crystal, space group, method, plasma frequency ωp [eV]
V-Fe-Zn compound V3Fe5Zn2, "P4mm, #99", ML-DFT-r2SCAN, 2.8
Ba2Zn2Al2Cu7Sn2O22, P-3m1, ML-r²SCAN+U, 0.8
LaMnRhSi2, I-4m2, ML-DFT-r2SCAN, 2.2
Ta3Ga2N, P4132, ML-DFT-r2SCAN, 2.1